Approximate values from a learned model for materials that may not exist (not calculations).

## TaC (100)/AlInP2 (100) [zincblende (110)] interface
ML-r²SCAN+rVV10 results
remark: this method failed a lab check
W_sep: 1.08 J/m²